These calculated values have been blurred a little, so none is exact

B_i with charge -1 in orthorhombic Si2N2O was studied in approximate r2SCAN, where its energy barrier for diffusion (excluding formation) (within the (0 0 1) plane) equals 3.74 eV. Within approximate HSE06 hybrid DFT, a vanadium dopant on a Si site neighboring a C monovacancy in 4H-SiC is found to have an acceptor ionization energy (0/-) of 1.78 eV. A complex of a C_Si substitution and interstitial K in α-quartz SiO2 was studied in approximate HSE06, where its binding energy of the neutral pair equals 2.85 eV. Al in place of one Ga atom next to an Al atom occupying a Ga site in monoclinic Ga2O3 was studied in approximate HSE06, where its energy gain upon Al_Ga(0) + Al_Ga(0) → Al_Ga–Al_Ga(0) equals 0.13 eV. Within approximate HSE06, Pt on Si's site next to Sn on Si's site in silicon is found to have a +1/0 level, VBM-referenced of 0.39 eV. Within approximate HSE06, Ga at a Hf site next to Ti on the Hf site in Hf0.5Zr0.5O2 in hafnia's polar orthorhombic form, with Hf and Zr in alternate (001) planes is found to have a charge-neutral pair binding energy of 0.16 eV. Within approximate HSE06, Ga in place of one Zr atom next to Mg in place of one Zr atom in monoclinic ZrO2 (P21/c) (remark: the host may rearrange around Ga_Zr–Mg_Zr(0)) is found to have a binding energy of the 0 complex of 1.05 eV. Within approximate HSE06, the Zr_Sc-V_O complex in cubic Sc2O3 is found to have a position of the +2/+1 level above the VBM of 3.13 eV. Re migration by the vacancy mechanism in W (Im-3m) (bcc, on W's site, paired with a vacancy of W) was studied in approximate r2SCAN (remark: The final single points moved r2SCAN's barrier by +0.27 eV, so it depends on the k-points, or on which electronic state a run finds), where its long-range migration barrier (in all three dimensions) equals 2.37 eV. Within approximate HSE06, Al on Sn's site next to Zn on Sn's site in rutile SnO2 (remark: the host may rearrange around Al_Sn–Zn_Sn(-1)) is found to have a pair binding energy at total charge -1 of 0.48 eV. The interstitial Ru atom [+1] in Al2O3 (R-3c) (corundum, unpaired electrons: 1) was studied in approximate r2SCAN, where its migration enthalpy (within the (0 0 1) plane) equals 2.7 eV. Within approximate HSE06, the Hf monovacancy immediately neighbouring the O vacancy in polar orthorhombic HfO2 (Pca21) (remark: the host may rearrange around v_Hf–v_O(+1); the host may rearrange around v_Hf(-1); v_Hf can rearrange into a lower defect) is found to have a binding energy associated with v_Hf(-1) + v_O(+2) → v_Hf–v_O(+1) of 1.54 eV. Within approximate HSE06, the H_i-H_i pair in MgO (Fm-3m) is found to have a 0/-2 level, VBM-referenced of 6.03 eV. Within approximate HSE06, mobile interstitial Pd with charge +2 in HfSiO4 (I41/amd) (zircon-type) is found to have a migration energy (along [0 0 1]) of 1.01 eV. The 1NN complex of the O-on-Se substitution with P on the Se sublattice in 2H-WSe2 was studied in approximate HSE06, where its binding energy (Fermi level at the valence band's top) equals -0.36 eV. A Sb atom occupying a Ge site next to a Ge vacancy in rutile GeO2 was studied in approximate HSE06, where its -2/-3 transition level relative to the CBM (downward) equals 1.78 eV. Substitutional C on the S site directly beside a single C atom replacing S in bulk 2H-MoS2 was studied in approximate HSE06, where its fixed-charge binding energy for C_S(-1) + C_S(0) → C_S–C_S(-1) equals 1.04 eV. The Mg_Be–V_Be complex in charge state -2 in wurtzite BeO was studied in approximate r2SCAN, where its migration barrier (within the (0 0 1) plane) equals 1.75 eV. Within approximate r2SCAN, Ag on the Al site paired with a Al vacancy in Al (fcc) is found to have a migration energy (in all three dimensions) of 0.32 eV. Mg on Ga's site next to Mn on Ga's site in wurtzite GaN was studied in approximate HSE06, where its thermodynamic charge transition level (-1/-2) from the valence band equals 2.43 eV. Within approximate r2SCAN, Ta on Ru moving with a neighbouring V_Ru in Ru (P63/mmc) (hcp) is found to have an activation energy for migration (in all three dimensions) of 1.89 eV. The Al_Zn-Li_Zn pair in InGaZnO4 (P2/m) (an ordered alloy) was studied in approximate HSE06, where its energy gain upon Al_Zn(+1) + Li_Zn(0) → Al_Zn–Li_Zn(+1) equals -0.03 eV. C in place of one Si atom paired with a vacancy on the Si site in β-Si3N4 (P63/m) was studied in approximate HSE06 (remark: C_Si–v_Si(+1) can rearrange into a lower defect; the host may rearrange around C_Si–v_Si(+1); C_Si–v_Si can rearrange into a lower defect), where its ε(+1/0) referenced to the valence band edge equals 0.67 eV. Within approximate HSE06, silicon migration by the interstitial mechanism in AlN (P63mc) (wurtzite, charge +4) (remark: r2SCAN's barrier changed by +0.40 eV from the smaller supercell to the larger, so it may not be converged in the cell's size) is found to have an energy barrier for diffusion (excluding formation) (within the (0 0 1) plane) of 2.65 eV.